Surrogate-model predictions

Al(001)/W2C(101) stack
functional: ML-r2SCAN+rVV10
remark: this method has passed no lab check, and failed one on pairs that react
work of separation: 3.7 J/m²

Pnma ZrGe(001) on Cmcm YGe(010)
functional: ML-r2SCAN+rVV10
work of separation: 2.1 J/m²

CaTi2O4(010)/AgScO2(01-12)
functional: ML-r2SCAN+rVV10
remark: this method failed a lab check: work of separation
work of separation: 1.9 J/m²

KAuO2(001)/Ba2BiSbO6(0001)
functional: ML-r2SCAN+rVV10
work of separation: 0.6 J/m²

Ir(111)/C-terminated Ti3AlC(001) stack
functional: ML-r2SCAN+rVV10
remark: this method has passed no lab check, and failed one on pairs that react
work of separation: 4.6 J/m²

YGa2(0001)/SnSe(010) [Cmcm]
functional: ML-r2SCAN+rVV10
remark: this method failed a lab check: work of separation
work of separation: 1.7 J/m²

P21/m Ir4Si5(001) on P213 PtAl(111)
functional: ML-r2SCAN+rVV10
work of separation: 3.9 J/m²

TmTl(110)/YNiSb(110)
functional: ML-r2SCAN+rVV10
remark: this method failed a lab check: work of separation
work of separation: 2 J/m²

Co2MnSi(111)/Cu2MgSiSe4(010)
functional: ML-r2SCAN+rVV10
remark: this method failed a lab check: work of separation
work of separation: 1.9 J/m²

Ti2InN(0001)/InGaAs2(100) [zincblende (110)]
functional: ML-r2SCAN+rVV10
remark: this method failed a lab check: work of separation
work of separation: 2.9 J/m²

tetragonal MoO2(001)/TiS3(001)
functional: ML-r2SCAN+rVV10
remark: this method failed a lab check: work of separation
work of separation: 0.8 J/m²

Ti5Si4(100)/BAs(111)B
functional: ML-r2SCAN+rVV10
remark: this method failed a lab check: work of separation
work of separation: 2.9 J/m²